Machine-learning estimates, not calculations

With surrogate HSE06, we obtain for Ge replacing an Al atom next to a Se atom occupying an O site in α-Al2O3 (remark: shallow levels aren't counted) an energy of the -2/-3 transition above the valence band top of 7.6 eV.